Properties predicted by machine learning

Within ML-r²SCAN+rVV10 with HSE06 band edges, P-4m2 CdZnTe2(112) [zincblende (110)] on I4/mmm Dy2O2Te(101) (remark: 4f levels left out) is found to have a valence band lineup (CdZnTe$_2$ measured from Dy$_2$O$_2$Te) of -0.3 eV.
La5Sr6Au7 (space group P-3m1) was studied in ML-r²SCAN, quasi-harmonic to first order, where its r2SCAN-calculated average linear thermal expansivity at room temperature equals 15 ppm/°C.